Estimates for ideal, clean interfaces

Crystal	Method	Remark	Ideal work of separation [J/m²]
hexagonal Sr(10-11) deposited on monoclinic TiS3(001)	ML-r2SCAN+rVV10	this method failed a lab check: work of separation	2.12
hexagonal WN(10-10) deposited on tetragonal MgF2(110)	ML-r2SCAN+rVV10	this method failed a lab check: work of separation	0.54
orthorhombic Cr3C2(001) deposited on cubic LaMg2(111)	ML-r2SCAN+rVV10	-	2.96
Im-3m Nb(110) on Fm-3m VN(100)	ML-r2SCAN+rVV10	-	3.2